Task: estimate the ML-r²SCAN+rVV10 with HSE06 band edges result for Ag(001) on a NaTaO<sub>3</sub>(120) substrate.
Answer: Φ<sub>Bn</sub> 0.04 eV

Task: estimate the ML-r²SCAN+rVV10 with HSE06 band edges result for Mo(110) on a KMgF<sub>3</sub>(110) substrate.
Answer: Φ<sub>Bn</sub> 3.10 eV